However they are worded, all statements below give machine-learned estimates of the named method's results, not calculations or measurements. Some random noise has been added.

The ML-r2SCAN data give the relaxed film-substrate work of separation for the Ag(001)-on-In2O3(0001) (corundum structure) interface carrying hydrogen impurities at 1.3e15 cm⁻² (remark: not checked against measurements) as about 0.6 J m⁻².
The short answer is that the ML-r2SCAN interface segregation energy for one palladium atom in an interstitial position at the boundary between Si(001) and a film of RhBi (remark: an idealized interface) is -1.5 eV.
Question: For an overlayer of In(101) on BaF2(111) (fluorite structure) with sulfur at 1 monolayer coverage at the buried interface (remark: this method failed a lab check: a work of adhesion's change between two substrates), what is the interfacial work of separation (both surfaces relaxed, impurity retained by the one that binds it more strongly) in ML-r²SCAN+rVV10? Answer: 0.4 J m⁻².
The cluster binding energy (isolated neutral vacancy and dopants minus the neutral cluster) that ML-HSE06 assigns to a vacancy decorated with one P and one S on adjacent substitutional sites in Si is 4.39 eV.
The ML-HSE06 functional places the association energy (positive if bound) for neutral defects for the complex formed by scandium in an interstitial position and gold in an interstitial position (Sc_i–Au_i) in zincblende indium(III) phosphide at about 1.22 eV.
Applied to an interstitial N atom adjacent to an interstitial Sc atom (N_i–Sc_i) in 2H-tungsten(IV) selenide, ML-HSE06 gives the binding energy (energy released on pairing) for neutral defects as about 1.9 eV.
Entry for the oxygen interstitial at the interface that Si(111) forms with PdCoO2 (remark: an idealized interface): ML-r2SCAN interfacial segregation energy (energy at the preferred interface site, taking the semiconductor interior as zero) = -2.39 eV.
